{"formula": "two-layer Nb2NiS6 slab", "xc": "ML-r2SCAN+rVV10", "remark": "this method failed a lab check", "ideal work of separation [J m-2]": 0.34}